Surrogate-model predictions

formula  functional  remark  result
Na(110) on Ca(110)  ML-predicted r²SCAN+rVV10  -  work of interfacial separation 0.64 J/m²
Fd-3m NdPt2(110) on I4/mmm Ca4Sb2O(001)  ML-predicted r²SCAN+rVV10  this method failed a lab check: work of separation  work of interfacial separation 1.5 J/m²
Mo2N(001) on Bi(01-12)  ML-predicted r²SCAN+rVV10  -  work of interfacial separation 1.68 J/m²
Fm-3m Co(100) on Fm-3m Rb2TeCl6(111)  ML-predicted r²SCAN+rVV10  this method failed a lab check: work of separation  work of interfacial separation 0.96 J/m²
IrSi(101) on Ru(0001)  ML-predicted r²SCAN+rVV10  -  work of interfacial separation 4.33 J/m²
Mo2C(101) on Ti3AlC(110)  ML-predicted r²SCAN+rVV10  -  work of interfacial separation 5.42 J/m²
TiGe2(111) on MoSi2(110)  ML-predicted r²SCAN+rVV10  -  work of interfacial separation 2.29 J/m²
HoRh(100) on CrB(111)  ML-predicted r²SCAN+rVV10  -  work of interfacial separation 4.16 J/m²
BaAg5(11-21) on NbAs(001)  ML-predicted r²SCAN+rVV10  -  work of interfacial separation 2.35 J/m²
LiGa(111) on Mg(10-11)  ML-predicted r²SCAN+rVV10  -  work of interfacial separation 0.9 J/m²
WB2(0001) on cubic TaN(100)  ML-predicted r²SCAN+rVV10  -  work of interfacial separation 3.95 J/m²
ZnF2(100) covered by Pt(111)  ML-predicted r²SCAN+rVV10  this method has passed no lab check, and failed one on pairs that react  work of separation (WoS) 0.5 J/m²
Na2PtO2(011) on CuAlTe2(103)  ML-predicted r²SCAN+rVV10  -  work of interfacial separation 0.64 J/m²
hexagonal BN(0001) on TlInS2(0001)  ML-predicted r²SCAN+rVV10  -  work of interfacial separation 0.23 J/m²
Cu(111) on YNiBi(110)  ML-predicted r²SCAN+rVV10  this method failed a lab check: work of separation  work of interfacial separation 2.24 J/m²
YB12(111) on YAlO3(110)  ML-predicted r²SCAN+rVV10  this method failed a lab check: work of separation  work of interfacial separation 1.52 J/m²